Estimates, from a fitted model

# ML-estimated energy gap [eV]; ML-estimated hardness H [GPa]
Li0.98Cd0.05Ga0.02Ge1.95C3: 2.20, 9
HgPt2S3: 1.20, 2.4
K2CdCl4: 5.09, 0.35
Na5P(S2Cl)2: 3.62, 1.1
CdCu2O3 (Pmmn): 1.19, 3.9
In0.94Dy0.06PS4: 3.18, 2.3
Li2H4C2CrN2O6: 3.40, 2.4
Bi0.66Y0.34VO4: 2.59, 5.0
Mg2Al2S2Se2.88Te0.12 (P-3m1): 3.37, 2.7
BaSc4Se7: 1.35, 3.2
LaTePO (P4/nmm): 1.08, 4.0
In0.22Sn0.78Te: 0.19, 0.63
Cu2Si0.3S3Sn0.7: 1.34, 3.1
Cs0.95Rb0.05NiF3: 4.93, 2.1
YZnAsSe: 1.45, 3.5
Ga2AgBiO4 (P-6m2): 1.64, 5.7
BeAl1.75B0.25O4: 8.76, 16
Cd0.05In0.93Te0.07As0.95: 0.56, 3.5
EuAl2Te4: 1.87, 1.7
RbCaTiO3Cl: 4.17, 3.5
MgAg2GeTe4: 1.06, 1.7
Cs2LiSeO4: 4.99, 2.0
CuBiSe2: 0.67, 1.3
Cu1.85Zn0.66Cd0.4312Hg0.0088SnS4.1: 1.39, 2.8
In0.2Ga0.8P: 2.24, 7.7
Rb11Dy3Co3S13: 2.02, 1.7
Dy3Mg10Ni2Ag3O18: 3.25, 8.0
SeI: 1.73, 0.43
Sr2SmSbO6: 4.01, 7.0
CrFe(SbO3)2: 1.71, 5.5
Be0.83Zn0.17Te0.96Se0.04: 2.73, 3.4
K2ZnSi3Se8: 3.07, 2.0